A fitted model's guesses for known or invented materials

With ML-r2SCAN+rVV10, we obtain for a neutral zinc monovacancy (V_Zn) in tetragonal Zn6Te5S in P-421m, no. 113 (Zn-rich) a defect formation energy of 2.5 eV. With ML-DFT-HSE06, we obtain for the (0001) surface of Li2Y2Sn2Mo9O24 in R3m (from the bulk band edges) an ionization potential of 5.5 eV.